Machine-learning estimates for possibly hypothetical materials (not calculations).

Within an ML model of a dielectric-dependent hybrid + SOC, Ba0.5Pb0.5Hf0.75Ge0.25O3/PbTiO3 on LaAl0.5Ga0.5O3(001) (remark: this method failed a lab check) is found to have a conduction-band edge of PbTiO3 above that of Ba0.5Pb0.5Hf0.75Ge0.25O3 of -1.17 eV.
Within ML-r²SCAN with hybrid band edges, SiGe covered by a-Be0.6Hf0.4O1.4 (remark: a learned potential made the glass; this method failed a lab check) is found to have an electron injection barrier of 2.55 eV.
A neutral nitrogen monovacancy in YAl7N8 in Cm (N-rich) was studied in ML-r2SCAN, where its ΔEf equals 4.56 eV.
Within ML-r²SCAN with HSE06's shift, amorphous Sb26La14Te33Se27 (remark: a learned potential made the glass; this method failed a lab check) is found to have an estimated Eg (Tauc) of 1.13 eV.
Within ML-r2SCAN, TlZnAsO4 in P21 is found to have a CBM effective mass of 0.94 mₑ.
Fr2Sc4Pb3O13 in P21/c was studied in ML-r²SCAN+rVV10, where its effective hole mass equals 5.1 mₑ.
MnFe3Pt10(105) in I4/mmm was studied in an ML model of the study of adsorption in HSE06+D4 (starting from r²SCAN's structures), where its H adsorption energy (HSE06+D4) equals -0.76 eV.
amorphous Nb78Zr22 oxide was studied in ML-r²SCAN+rVV10 (remark: a learned potential made the glass), where its energy of formation equals -3.00 eV per atom.
As11Sb7Se61S21 glass (at.%) was studied in ML-r²SCAN+D3 (remark: a learned potential made the glass), where its ΔEf equals 0.03 eV per atom.
amorphous Ge31Sb13Te56 was studied in ML-r²SCAN+rVV10 (remark: a learned potential made the glass), where its energy of formation equals 0.05 eV per atom.
the tetragonal AgLaOS(001)/tetragonal CuInS2(110) interface was studied in ML-r²SCAN+rVV10 (remark: this method failed a lab check), where its separation work equals 1.03 J m-2.
amorphous Si0.8In0.2O1.9 on Si was studied in ML-r²SCAN with hybrid band edges (remark: a learned potential made the glass; this method failed a lab check), where its electron injection barrier equals 1.29 eV.
Within ML-r²SCAN+rVV10 with HSE06 band edges, 1L-SnS2 supported on In(001) (remark: this method failed a lab check) is found to have a barrier height ΦBn of 0.20 eV.
Within an ML model of the study of a defect (r²SCAN+rVV10, against HSE06's band edges), chlorine in an interstitial position in Sn3WO6 in C2/c (remark: further charges may be stable) is found to have a defect formation energy (DFE) with EF at the center of the band gap, under defect-favoring growth conditions of 1.61 eV.
Lu2ZrO5 in Pnma was studied in ML-r2SCAN, where its estimated bandgap equals 3.80 eV.
MnPtRh2O6(02-21) in R3 was studied in ML-r2SCAN, where its E_vac − E_VBM equals 5.16 eV.
Within ML-r²SCAN+rVV10, Cs8P2Te in Immm is found to have an effective hole mass of 2.01 mₑ.
Within ML-r²SCAN+rVV10, In15Ge66As7Te12 glass (at.%) (remark: a learned potential made the glass) is found to have a modulus of elasticity of 59 GPa.
the β-MoTe2(001)/cubic PbS(100) interface was studied in ML-r²SCAN+rVV10 (remark: this method failed a lab check), where its separation work equals 0.38 J m-2.
The (001) surface of Sr3Zr3As2P4O24 in Cm was studied in ML-r²SCAN+U, where its surface energy γ equals 0.82 J m-2.
Ta2O5–La2O3–TiO2 glass (40.5 mol% Ta2O5, 31.9 mol% La2O3, 27.6 mol% TiO2) was studied in ML-r²SCAN+rVV10 (remark: a learned potential made the glass), where its modulus of elasticity equals 89 GPa.
Mg2CuSn in P21/m was studied in ML-r2SCAN, where its ΔEf equals -0.11 eV per atom.
Within ML-r2SCAN, C2H6MgO6 in P2/c is found to have a bulk modulus B of 29.8 GPa.
GeO2–Al2O3–BaO glass (67.1 mol% GeO2, 15.6 mol% Al2O3, 17.3 mol% BaO) was studied in ML-r²SCAN+rVV10 (remark: a learned potential made the glass), where its energy of formation equals -2.33 eV per atom.